Estimates, from a fitted model

# ML-estimated band gap [electron volts]
BaInS2Cl: 2.70
FeI3 (space group P6_3/m): 2.50
NdMg2Bi2: 0.15
CdH2Ge2CuIN3: 2.25
Ag0.8Na0.2GaSe2 (space group I-42d): 1.87
In0.76Ga1.24Se3: 2.20
Ca2CuB2O6: 2.97
LiInMo3S8: 1.00
CeZn3P2.97As0.03: 0.43
ZnAgPSe4: 2.13
Rb2Te2PbO6: 3.34
KSnHSO4: 4.06
TeI3.95Pt0.05: 1.15
Cu6TaN5Cl: 1.69
Pb0.5Sn0.5I2: 2.13
K0.92Na0.08I: 5.84
MgHfO3: 6.42
Ga0.7Fe1.3O3: 2.17
Al1.32Ga0.68O3: 7.03
PH4C6Br: 2.65
Bi0.8Dy0.2VO4: 2.66
GdSbPt: 0.20
DyFeSe3: 0.58
Sr2Bi0.94Ga0.06InS5: 2.20